Formula, Symmetry, Theory, Room-temperature resistivity [μΩ cm]
Mg8In4Cu2NiAgAu2, P3m1, ML-DFT (r2SCAN), 7.9